Output of a DFT surrogate for materials that may not exist (not calculations).

| compound | symmetry | functional | static dielectric constant κ |
|---|---|---|---|
| Cd3Li6SiGe2S12 | C2/m, monoclinic | ML-r2SCAN meta-GGA | 9 |
| Al2TeSeS | Cc, monoclinic | ML-r2SCAN and r2SCAN+rVV10 | 8 |